Surrogate-model predictions

1. wurtzite GaN, Te at the N position neighboring Zn at the Ga position (Te_N–Zn_Ga): ML-estimated HSE06 (remark: shallow levels aren't counted) E_CBM - E(2+/+) 2.88 eV